Learned estimates of DFT results for materials that may not exist (not simulated directly).

According to ML-r2SCAN+rVV10 with HSE06 band edges, the fluorite CaF$_2$(110)/orthorhombic BaTiO$_3$(100) interface, lattice match 3 has a valence offset (film less substrate) of -2.58 eV.
At the ML-r2SCAN+rVV10 with HSE06 band edges level, the hexagonal Na$_3$As(0001)/triclinic In$_4$Sn$_3$O$_{12}$(001) interface shows a valence offset (film less substrate) of 2.83 eV.
According to ML-r2SCAN+rVV10 with HSE06 band edges, R-3m CuInO2(11-20) on Fd-3m Si(100) has a valence offset (film less substrate) of -1.01 eV.
According to ML-r2SCAN+rVV10 with HSE06 band edges, the cubic CdS(110)/tetragonal Bi$_2$O$_2$Te(112) interface has a valence offset (film less substrate) of -1.18 eV.
According to ML-r2SCAN+rVV10 with HSE06 band edges, P-3m1 HfSe2(0001) on R-3m KTbS2(0001) (remark: 4f levels left out) has a valence offset (film less substrate) of -0.54 eV.
According to ML-r2SCAN+rVV10 with HSE06 band edges, the rhombohedral AlF$_3$(10$\bar{1}$1)/rhombohedral RbTbSe$_2$(10$\bar{1}$4) interface, lattice match 2 (remark: 4f levels left out) has a valence offset (film less substrate) of -6.52 eV.
According to ML-r2SCAN+rVV10 with HSE06 band edges, the orthorhombic Sr$_2$Ge(001)/orthorhombic YFeO$_3$(001) interface has a valence offset (film less substrate) of 2.68 eV.
At the ML-r2SCAN+rVV10 with HSE06 band edges level, the tetragonal Ba$_2$ZnN$_2$(110)/cubic NaF(100) interface, lattice match 2 shows a valence offset (film less substrate) of 5.44 eV.
According to ML-r2SCAN+rVV10 with HSE06 band edges, the monoclinic As$_2$Te$_3$(100)/tetragonal TlInTe$_2$(100) interface has a valence offset (film less substrate) of 0.44 eV.
According to ML-r2SCAN+rVV10 with HSE06 band edges, the cubic RbCl(110)/hexagonal MoSe$_2$(0001) interface has a valence offset (film less substrate) of -1.86 eV.
According to ML-r2SCAN+rVV10 with HSE06 band edges, the post-perovskite CaPtO$_3$(011)/cubic Si(111) interface has a valence offset (film less substrate) of -1.03 eV.
At the ML-r2SCAN+rVV10 with HSE06 band edges level, the tetragonal Sr$_3$Ti$_2$O$_7$(001)/orthorhombic Rb$_2$S$_3$(100) interface shows a valence offset (film less substrate) of 0.00 eV.
At the ML-r2SCAN+rVV10 with HSE06 band edges level, the orthorhombic antiperovskite Sr$_3$SiO(010)/cubic MgS(100) interface shows a valence offset (film less substrate) of 3.21 eV.
According to ML-r2SCAN+rVV10 with HSE06 band edges, the monoclinic CaGa$_4$O$_7$(100)/hexagonal AlN(11$\bar{2}$0) interface has a valence offset (film less substrate) of -0.75 eV.
According to ML-r2SCAN+rVV10 with HSE06 band edges, C2/m Sb2AsS2(20-1) on Pm-3m CsPbCl3(110) has a valence offset (film less substrate) of 0.74 eV.
According to ML-r2SCAN+rVV10 with HSE06 band edges, the rhombohedral Sb$_2$Te$_3$(0001)/MoSi2-type OsAl$_2$(001) interface has a valence offset (film less substrate) of 0.34 eV.
At the ML-r2SCAN+rVV10 with HSE06 band edges level, the rhombohedral BaTiO$_3$(11$\bar{2}$0)/cubic C(100) interface shows a valence offset (film less substrate) of -2.31 eV.
According to ML-r2SCAN+rVV10 with HSE06 band edges, the monoclinic MgMoO$_4$(010)/cubic Li$_2$S(110) interface, lattice match 3 has a valence offset (film less substrate) of -2.36 eV.
According to ML-r2SCAN+rVV10 with HSE06 band edges, the cubic LaAlO$_3$(110)/zinc-blende AlSb(110) interface has a valence offset (film less substrate) of -3.62 eV.
At the ML-r2SCAN+rVV10 with HSE06 band edges level, the tetragonal SnO$_2$(100)/monoclinic BiVO$_4$(010) interface shows a valence offset (film less substrate) of -0.83 eV.
At the ML-r2SCAN+rVV10 with HSE06 band edges level, the cubic Xe(110)/trigonal HfSe$_2$(0001) interface shows a valence offset (film less substrate) of -2.17 eV.
At the ML-r2SCAN+rVV10 with HSE06 band edges level, the orthorhombic MgSiN$_2$(010)/rhombohedral KLaO$_2$(10$\bar{1}$4) interface, lattice match 2 shows a valence offset (film less substrate) of 0.92 eV.
At the ML-r2SCAN+rVV10 with HSE06 band edges level, the tetragonal KAgO(101)/rhombohedral CaCO$_3$(0001) interface, lattice match 2 shows a valence offset (film less substrate) of 2.13 eV.
According to ML-r2SCAN+rVV10 with HSE06 band edges, the tetragonal ZnF$_2$(100)/1:2 ordered perovskite Ba$_3$MgNb$_2$O$_9$(01$\bar{1}$1) interface has a valence offset (film less substrate) of -1.85 eV.
At the ML-r2SCAN+rVV10 with HSE06 band edges level, R3m InSe(0001) on I41/amd ScVO4(100) shows a valence offset (film less substrate) of 3.07 eV.
According to ML-r2SCAN+rVV10 with HSE06 band edges, the cubic NaF(100)/orthorhombic Sb$_2$Se$_3$(100) interface has a valence offset (film less substrate) of -3.27 eV.
According to ML-r2SCAN+rVV10 with HSE06 band edges, the tetragonal ZrO$_2$(101)/cubic InAs(111)A interface has a valence offset (film less substrate) of -3.93 eV.
At the ML-r2SCAN+rVV10 with HSE06 band edges level, Pna21 CdP2(100) on I-42d AgGaTe2(101) shows a valence offset (film less substrate) of -0.16 eV.
At the ML-r2SCAN+rVV10 with HSE06 band edges level, the tetragonal InGaAs$_2$(112) [zincblende (110)]/Bi$_2$B$_4$Te$_9$(100) [Pbam] interface shows a valence offset (film less substrate) of 0.25 eV.
At the ML-r2SCAN+rVV10 with HSE06 band edges level, the tetragonal Cs$_2$HgO$_2$(101)/trigonal B$_2$O$_3$(01$\bar{1}$1) interface shows a valence offset (film less substrate) of 5.43 eV.
At the ML-r2SCAN+rVV10 with HSE06 band edges level, I4/mmm BaO2(110) on Cmcm Ta3N5(110) shows a valence offset (film less substrate) of -0.93 eV.
According to ML-r2SCAN+rVV10 with HSE06 band edges, the γ-Li$_3$PO$_4$(100)/fluorite CaF$_2$(111) interface has a valence offset (film less substrate) of 2.11 eV.